Estimates for ideal, clean interfaces

ML-estimated r2SCAN+rVV10 gives IrO$_2$(101) with a LaRu$_2$(110) overlayer a work of separation W$_{sep}$ of 3.77 J/m^2.
ML-estimated r2SCAN+rVV10 predicts that I4/m Ga2Te5(100) on R-3m TlSbTe2(0001) has a work of separation W$_{sep}$ of 0.34 J/m^2.